Machine-learning estimates, not calculations

1. theta-Al2O3 (space group C2/m), Ga on O's site next to interstitial vanadium (V, which isn't a vacancy): ML-predicted HSE (remark: shallow levels aren't counted) (2+/1+) thermodynamic transition level above the valence band edge 2.65 eV
2. β-Ga2O3 (space group C2/m), Fe on Ga's site next to Mn on Ga's site: estimated HSE (remark: shallow levels aren't counted) (0/1-) thermodynamic transition level above the valence band edge 2.72 eV
3. hafnium dioxide (space group Pca2$_{1}$), lanthanum–sodium defect pair (La$_{Hf}$–Na$_{i}$): surrogate HSE (remark: shallow levels aren't counted) (1+/0) thermodynamic transition level above the valence band edge 0.6 eV
4. elemental silicon, bismuth–manganese defect pair (Bi$_{Si}$–Mn$_{i}$): ML-HSE (remark: shallow levels aren't counted) (1+/0) thermodynamic transition level above the valence band edge 0.83 eV
5. 4H-carborundum (space group P6$_{3}$mc), silicon–vacancy defect pair (Si$_{C}$–V$_{C}$): ML-estimated HSE (remark: shallow levels aren't counted) (1+/0) thermodynamic transition level above the valence band edge 1.52 eV
6. monoclinic ZrO2 (space group P21/c), Al on Zr's site next to S on O's site: ML-estimated HSE (remark: shallow levels aren't counted) (7+/5+) thermodynamic transition level above the valence band edge 0.59 eV
7. ordered Hf$_{0.5}$Zr$_{0.5}$O$_{2}$ (space group Pc), rhenium–antimony defect pair (Re$_{Hf}$–Sb$_{Zr}$), an ordered alloy: ML-HSE (remark: shallow levels aren't counted) (1+/1-) thermodynamic transition level above the valence band edge 3.89 eV